Learned estimates of DFT results for possibly hypothetical materials (not simulated directly).

Crystal, Symmetry, Method, Solar absorptance of an opaque sample [%]
Ti₂V₄C₅, R-3m, ML-r2SCAN, 43.6